At the ML-DFT (r2SCAN) level, Y$_4$Ni$_2$Zn$_3$ in Cmmm, no. 65 shows an unscreened plasma frequency of 3.38 eV.